# Estimates from a network trained on simulations for possibly hypothetical materials (not calculations)

amorphous niobium-tellurium (28 at.% Nb and 72 at.% Te) by ML-r2SCAN+rVV10 (remark: a learned potential made the glass) => formation energy -0.2 eV/atom
barium germanate [Cm, no. 8], interstitial Ge (Ge$_{\mathrm{i}}$), in the growth that favours it most by ML-r2SCAN with HSE06 band edges (remark: further charges may be stable) => formation energy with Fermi level in mid gap 1.4 eV